Machine-learning estimates for known or invented materials.

Calculations on Tl2TiF6 [#166] with ML-r2SCAN+U and HSE06 yield an electronic permittivity of 2.94.

With ML-HSE06, we obtain for K8Am4Nb4Te3Se21 [#6] a predicted band gap of 0.15 eV.